Machine-learning estimates, not calculations

## zinc-blende ZnS (F-43m), Al in place of one Zn atom next to a Na atom occupying a Zn site
surrogate HSE06 results
neutral-state association energy: 3.89 eV

## cuprite Cu2O, Cd on Cu's site next to interstitial O
ML-estimated HSE06 results
binding energy (positive if they attract) (between neutral defects): 1.11 eV